Values estimated by a neural network (not calculations)

- non-crystalline Hf–Al–La–O–N (26.1 at.% Hf, 6.4 at.% Al, 5.3 at.% La, 46.6 at.% O and 15.5 at.% N): ML-r2SCAN with HSE06's shift (remark: a learned potential made the glass; this method failed a lab check) refractive index at a wavelength of 633 nm 2.204
- Al₂O₃-B₂O₃-ZrO₂ glass (25.7 mol% B₂O₃ and 23 mol% ZrO₂, balance Al₂O₃): ML-r2SCAN with HSE06's shift (remark: a learned potential made the glass; this method failed a lab check) refractive index at a wavelength of 633 nm 1.714
- Al₀.₅₉Zr₀.₂₅Y₀.₁₆O₁.₃₉N₀.₁₅ glass: ML-r2SCAN with HSE06's shift (remark: a learned potential made the glass; this method failed a lab check) refractive index at a wavelength of 633 nm 1.934
- Ga₂O₃-MgO-WO₃-In₂O₃ glass (28.8 mol% WO₃, 24.2 mol% Ga₂O₃ and 6.5 mol% In₂O₃, balance MgO): ML-r2SCAN with HSE06's shift (remark: a learned potential made the glass; this method failed a lab check) refractive index at a wavelength of 633 nm 1.879
- amorphous Hf91Cr9 oxide: ML-r2SCAN with HSE06's shift (remark: a learned potential made the glass; this method failed a lab check) refractive index at a wavelength of 633 nm 2.098
- Al₂O₃-K₂O-SiO₂-BaO glass (32.8 mol% SiO₂, 22.1 mol% K₂O and 3.3 mol% BaO, balance Al₂O₃): ML-r2SCAN with HSE06's shift (remark: a learned potential made the glass; this method failed a lab check) refractive index at a wavelength of 633 nm 1.535
- In₂O₃-SiO₂-Ga₂O₃ glass (33.3 mol% SiO₂ and 8.3 mol% Ga₂O₃, balance In₂O₃): ML-r2SCAN with HSE06's shift (remark: a learned potential made the glass; this method failed a lab check) refractive index at a wavelength of 633 nm 1.956
- ZrO₂-TiO₂-La₂O₃ glass (25.8 mol% TiO₂ and 3.1 mol% La₂O₃, balance ZrO₂): ML-r2SCAN with HSE06's shift (remark: a learned potential made the glass; this method failed a lab check) refractive index at a wavelength of 633 nm 2.233